Approximate values from a learned model for known or invented materials:

compound	space group	system	theory	remark	result
Sn3TiO2(AsO4)4	Cm	neutral O vacancy, O-rich	ML-DFT (r2SCAN)	-	defect formation enthalpy ΔHf 1.94 eV
cubic antiperovskite Ca3SbN	-	(211)-oriented surface	ML-DFT (r2SCAN)	-	surface formation energy 1.09 J/m2
AmTe2	P21/c	-	ML-DFT (r2SCAN)	-	E_f -1.26 eV/atom
hexagonal Bi3Hf5C	P63/mcm, No. 193	(10-10)-oriented surface	ML-DFT (r2SCAN)	-	E_vac − EF 4.03 eV
rhombohedral Rh3Nb2S2	R-3m, No. 166	(10-11)-oriented surface	ML-DFT (r2SCAN)	-	E_vac − EF 4.42 eV
Ga0.5In0.5Sb–Ga0.75In0.25As heterointerface, coherently strained to (001)-oriented InP	-	-	ML-HSE06 with spin–orbit coupling	this method failed a lab check	valence band discontinuity ΔEv (positive if higher in In0.5Ga0.5Sb) 0.92 eV
Fe(110) on a Sb2O3(100) (valentinite type) substrate	-	-	ML-r2SCAN+rVV10 with HSE06 band edges	-	φBn 1.08 eV
cubic BeS(110) grown on cubic ZnS(110)	-	-	ML-r2SCAN+rVV10	this method failed a lab check	W_sep 0.44 J/m2
hexagonal Ca6GaN5	P63/mcm, No. 193	carbon replacing nitrogen (CN)	ML-hybrid DFT (HSE06)	further charges may be stable	transition level ε(0/-) measured from the VBM 1.43 eV
amorphous 54ZrO2-46SiO2 (mol%)	-	-	ML-DFT (r2SCAN)	a learned potential made the glass	total dielectric constant (electronic + ionic) 11.7
orthorhombic Mg3ZnCd2Te6	Imm2, No. 44	-	ML-HSEsol	-	high-frequency dielectric constant ε∞ 6.02
B1 KF(100) on top of orthorhombic SrBi2Ta2O9(100)	-	-	ML-r2SCAN+rVV10 with HSE06 band edges	-	valence band discontinuity ΔEv (positive if higher in KF) -1.95 eV
rhombohedral NiP2O7	R-3, No. 148	(10-11)-oriented surface	ML-r2SCAN+U	-	ionization potential 8.34 eV
cubic CaTe(100) grown on cubic ZnS(110)	-	-	ML-r2SCAN+rVV10	this method failed a lab check	W_sep 0.32 J/m2
Li4Hf2Si3O12	R-3c	-	ML-r2SCAN+U+rVV10	-	estimated VBM–CBM gap 5.39 eV
orthorhombic Sc12Fe2Mo14Pt	Pnnm, No. 58	(100)-oriented surface	ML-r2SCAN+rVV10	-	E_vac − EF 3.67 eV